# Predictions of a model fitted to DFT for real and hypothetical materials

ML-r2SCAN+U predicts that a neutral O vacancy in Cu2AlCrO4 (P-3m1) (O-rich) has a formation energy E$_{f}$ of 5.44 eV.
ML-r2SCAN+rVV10 gives a neutral vacant silver site (VAg) in Ag1 B3 Se5 (P1) (Ag-rich chemical potentials) a formation energy E$_{f}$ of 0.53 eV.
ML-r2SCAN meta-GGA predicts that a neutral vacant selenium site (VSe) in Ba2 Ge1 Se4 (I$\bar{4}$2m) (Se-rich chemical potentials) has a formation energy E$_{f}$ of 1.80 eV.
ML-r2SCAN meta-GGA predicts that a neutral C vacancy in V2ZnC (P63/mmc) (C-rich) has a formation energy E$_{f}$ of 3.00 eV.
ML-r2SCAN+rVV10 predicts that a neutral Se vacancy in Sc5Te4Se (I4/mmm) (Se-rich) has a formation energy E$_{f}$ of 4.05 eV.
ML-r2SCAN meta-GGA predicts that a neutral vacant oxygen site (Va$_{\mathrm{O}}$) in Bi1 O16 S4 Tl1 V2 (C2) (O-rich chemical potentials) has a formation energy E$_{f}$ of 2.57 eV.
ML-r2SCAN meta-GGA gives a neutral Al vacancy in Ti3AlC (Cmcm) (Al-rich) a formation energy E$_{f}$ of 3.18 eV.
ML-r2SCAN+rVV10 predicts that a neutral vacant calcium site (VCa) in Ca3 Se2 Te1 (Cc) (Ca-rich chemical potentials) has a formation energy E$_{f}$ of 5.81 eV.
ML-r2SCAN meta-GGA gives a neutral vacant zirconium site (VZr) in Cu$_{6}$ZrWS$_{8}$ (copper zirconium tungsten sulfide) (F$\bar{4}$3m) (Zr-rich chemical potentials) a formation energy E$_{f}$ of 6.64 eV.
ML-r2SCAN meta-GGA predicts that a neutral Tl vacancy in Tl9GaTi3O12 (P21) (Tl-rich) has a formation energy E$_{f}$ of 1.80 eV.
ML-r2SCAN meta-GGA predicts that a neutral Rb vacancy in RbMgGaF6 (Imma) (Rb-rich) has a formation energy E$_{f}$ of 7.69 eV.
ML-r2SCAN meta-GGA gives a neutral vacant terbium site (VTb) in Tb$_{2}$Ru$_{2}$Ge (terbium ruthenium germanide) (C2/c) (Tb-rich chemical potentials) a formation energy E$_{f}$ of 3.52 eV.
ML-r2SCAN meta-GGA predicts that a neutral vacant oxygen site (Va$_{\mathrm{O}}$) in K$_{3}$ErV$_{2}$O$_{8}$ (potassium erbium vanadium oxide) (P$\bar{3}$m1) (O-rich chemical potentials) has a formation energy E$_{f}$ of 5.48 eV.
ML-r2SCAN meta-GGA predicts that a neutral vacant sodium site (VNa) in As2 Ir2 Na3 P4 Pt4 (P$\bar{4}$2m) (Na-rich chemical potentials) has a formation energy E$_{f}$ of 1.55 eV.
ML-r2SCAN meta-GGA predicts that a neutral N vacancy in HfGd4N4 (C2/m) (N-rich) has a formation energy E$_{f}$ of 4.31 eV.
ML-r2SCAN meta-GGA gives a neutral vacant oxygen site (VO) in Al5 Cu3 Lu3 O16 Sr1 (Cc) (O-rich chemical potentials) a formation energy E$_{f}$ of 3.71 eV.
ML-r2SCAN+U gives a neutral vacant fluorine site (VF) in Na$_{2}$BaUF$_{8}$ (sodium barium uranium fluoride) (P2/m) (F-rich chemical potentials) a formation energy E$_{f}$ of 5.06 eV.
ML-r2SCAN meta-GGA predicts that a neutral vacant phosphorus site (VP) in Tm$_{3}$ZnP (thulium zinc phosphide) (Pnma) (P-rich chemical potentials) has a formation energy E$_{f}$ of 4.70 eV.
ML-r2SCAN meta-GGA gives a neutral vacant oxygen site (VO) in strontium zirconate (Pnma) (O-rich chemical potentials) a formation energy E$_{f}$ of 7.08 eV.
ML-r2SCAN meta-GGA predicts that a neutral vacant holmium site (VHo) in intermetallic Ho$_{5}$In$_{2}$Ga$_{3}$Ir$_{5}$ (Pnma) (Ho-rich chemical potentials) has a formation energy E$_{f}$ of 3.50 eV.
ML-r2SCAN meta-GGA predicts that a neutral vacant hafnium site (VHf) in Ga$_{3}$HfN$_{4}$ (gallium hafnium nitride) (P3m1) (Hf-rich chemical potentials) has a formation energy E$_{f}$ of 3.59 eV.
ML-r2SCAN+U predicts that a neutral vacant oxygen site (VO) in La$_{3}$Mn$_{3}$Nd$_{2}$O$_{10}$ (lanthanum manganese neodymium oxide) (P$\bar{1}$) (O-rich chemical potentials) has a formation energy E$_{f}$ of 5.60 eV.
ML-r2SCAN+rVV10 gives a neutral vacant sulfur site (VS) in Rb$_{2}$Pb$_{2}$S$_{3}$ (rubidium lead sulfide) (C2/m) (S-rich chemical potentials) a formation energy E$_{f}$ of 2.42 eV.
ML-r2SCAN+rVV10 predicts that a neutral vacant sulfur site (VS) in germanium disulfide (P$\bar{3}$m1) (S-rich chemical potentials) has a formation energy E$_{f}$ of 1.35 eV.